# Values estimated by a neural network for materials that may not exist (not calculations)

Calculations on Au and Cu on each other's sites in Pd5Cu2Au (I4/mmm) (charge: 0) with ML-r²SCAN yield an energy to exchange two nearby atoms of 0.05 eV.

With ML-r²SCAN, we obtain for glassy 32.5Al2O3·55.6CaO·11.9SiO2 (remark: a learned potential made the glass) a static dielectric constant of 9.8.

With ML-r²SCAN, we obtain for IrGe2 (Cmce) a resistivity at 300 K of 33.4 μΩ cm.

Calculations on a gadolinium-for-calcium substitution (Gd_Ca) in pliniusite (V3Ca5O12F) with ML-HSE (remark: further charges may be stable; 4f levels left out) yield a transition level above valence band (+1/0) of 4.53 eV.

With ML-r²SCAN, we obtain for the (210) surface of Sr6ThZrO10 (P4/mmm) a surface energy of 0.95 J/m².

Calculations on the (0001) surface plane of IrSr2Ge (R3m) with ML-RPBE yield an adsorption energy of O by RPBE of -1.60 eV.

With ML-r²SCAN, we obtain for the Cu3Mo/hafnium oxide interface, with 2 O/nm² at the interface (remark: a learned potential made the glass) a unrelaxed work of separation of 2.23 J/m².

Calculations on Zr4HfN4 (C2/m) with ML-r²SCAN yield a resistivity at 300 K of 43.1 μΩ cm.